Predictions of a model fitted to DFT

- NaLaAl4SiSn3 [R3m], (11-20) surface: ML-r2SCAN mean in-plane tensile surface stress 0.75 N/m
- Ti2La3N6(101) [I4/mmm, No. 139]: ML-r2SCAN mean in-plane tensile surface stress 2.07 N/m
- TaNiHf(10-10) [P-62m, No. 189]: ML-r2SCAN mean in-plane tensile surface stress 2.00 N/m
- Ba2TiFeCoSbO9 [P-1], (010) surface: ML-r2SCAN+U mean in-plane tensile surface stress 0.34 N/m
- LaAu [Cmcm], (001) surface: ML-r2SCAN mean in-plane tensile surface stress 0.95 N/m
- Cd4Ir2Rh2O13 [P6322], (11-20) surface: ML-r2SCAN mean in-plane tensile surface stress 0.19 N/m
- Y2AlTe [Cmcm], (110) surface: ML-r2SCAN mean in-plane tensile surface stress 0.64 N/m
- AgNi2Lu(110) [Fm-3m, No. 225]: ML-r2SCAN mean in-plane tensile surface stress 1.94 N/m
- Sc2MgO4(001) [Pnma, No. 62]: ML-r2SCAN mean in-plane tensile surface stress 0.72 N/m
- ScSbS3 [Pnma], (102) surface: ML-r2SCAN+rVV10 mean in-plane tensile surface stress 0.31 N/m
- BiS2(001) [Pnma, No. 62]: ML-r2SCAN mean in-plane tensile surface stress 0.09 N/m
- AlY2(101) [Pnma, No. 62]: ML-r2SCAN mean in-plane tensile surface stress 0.81 N/m
- antifluorite Na2O(110): ML-r2SCAN+rVV10 mean in-plane tensile surface stress 0.43 N/m
- Rb2S2(001) [Immm, No. 71]: ML-r2SCAN mean in-plane tensile surface stress 0.18 N/m
- Zn2SrBaSi2(0001) [P-3m1, No. 164]: ML-r2SCAN mean in-plane tensile surface stress 0.14 N/m
- In5Sb(001) [Cmmm, No. 65]: ML-r2SCAN+rVV10 mean in-plane tensile surface stress 0.66 N/m
- ZnRaTe2O7(010) [Ama2, No. 40]: ML-r2SCAN mean in-plane tensile surface stress -0.25 N/m
- Ir2TiZrSr(110) [I-4m2, No. 119]: ML-r2SCAN mean in-plane tensile surface stress 1.27 N/m
- Hg2ZnO3(010) [Cc, No. 9]: ML-r2SCAN+rVV10 mean in-plane tensile surface stress -0.12 N/m
- In2Si3Se7(102) [P2_1/m, No. 11]: ML-r2SCAN mean in-plane tensile surface stress 0.10 N/m
- Cr2Zr(110) [Fd-3m, No. 227]: ML-r2SCAN mean in-plane tensile surface stress -0.07 N/m
- Ba4Ti3S10 [I4/mmm], (100) surface: ML-r2SCAN mean in-plane tensile surface stress 0.79 N/m
- GaY6S4(100) [Cmcm, No. 63]: ML-r2SCAN mean in-plane tensile surface stress 0.69 N/m
- Bi2Y6SbTe3(100) [C2/m, No. 12]: ML-r2SCAN+rVV10 mean in-plane tensile surface stress 1.08 N/m
- Cu3SbSe4(102) [I-42m, No. 121]: ML-r2SCAN mean in-plane tensile surface stress 0.46 N/m
- Cr3SbO(001) [Cmcm, No. 63]: ML-r2SCAN mean in-plane tensile surface stress 0.49 N/m
- GaCuY(10-2) [C2/m, No. 12]: ML-r2SCAN mean in-plane tensile surface stress 0.98 N/m
- Ir2WZr3(110) [Cmmm, No. 65]: ML-r2SCAN mean in-plane tensile surface stress 2.43 N/m
- Mo3Ti(100) [Fm-3m, No. 225]: ML-r2SCAN mean in-plane tensile surface stress 2.51 N/m
- Nb2CaSr3O9(01-12) [P-3m1, No. 164]: ML-r2SCAN mean in-plane tensile surface stress 0.62 N/m
- Na5Sc4 [I4/m], (001) surface: ML-r2SCAN mean in-plane tensile surface stress 0.27 N/m
- Ru4Ge3B2(110) [P4/mmm, No. 123]: ML-r2SCAN mean in-plane tensile surface stress 3.34 N/m